Estimates for ideal, clean interfaces

HfRu(100) (Pm3̄m)/MgGeAs₂(110) (I4̄2d) interface / ML-predicted r2SCAN+rVV10 (remark: this method failed a lab check: work of separation) / ideal work of separation: 3.06 J m-2
I4/m Ti4O5(001) on Fd-3m TiW(100) [bcc (100)] / ML-predicted r2SCAN+rVV10 / ideal work of separation: 3.24 J m-2
Fm-3m ErSb(100) on I-42d AgInSe2(110) / ML-predicted r2SCAN+rVV10 (remark: this method failed a lab check: work of separation) / ideal work of separation: 0.77 J m-2
PbS(110) (Fm3̄m)/Ag₂SeO₄(001) (Fddd) interface / ML-predicted r2SCAN+rVV10 / ideal work of separation: 0.65 J m-2
Pb(100) (Fm3̄m)/LaPt₂(100) (Fd3̄m) interface / ML-predicted r2SCAN+rVV10 / ideal work of separation: 1.7 J m-2
Pm-3m Ti3InN(111) on Fm-3m K2S(111) / ML-predicted r2SCAN+rVV10 (remark: this method failed a lab check: work of separation) / ideal work of separation: 0.41 J m-2
Li₂Se(111) (Fm3̄m)/BaCu₂Se₂(100) (Pnma) interface / ML-predicted r2SCAN+rVV10 / ideal work of separation: 0.86 J m-2
YZn(110) (Pm3̄m)/Zn₂SnO₄(100) (Imma) [spinel (110)] interface / ML-predicted r2SCAN+rVV10 (remark: this method failed a lab check: work of separation) / ideal work of separation: 3.11 J m-2
Fm-3m K2O(110) on C2/m As2Te3(201) / ML-predicted r2SCAN+rVV10 / ideal work of separation: 0.55 J m-2
HgF₂(110) (Fm3̄m)/LiBr(100) (Fm3̄m) interface / ML-predicted r2SCAN+rVV10 / ideal work of separation: 0.94 J m-2
Ni₂Ge(001) (Pnma)/NbAs(103) (I4₁md) interface / ML-predicted r2SCAN+rVV10 / ideal work of separation: 2.83 J m-2
Nb(110) (Im3̄m)/MoO₂(100) (P2₁/c) interface / ML-predicted r2SCAN+rVV10 / ideal work of separation: 3.16 J m-2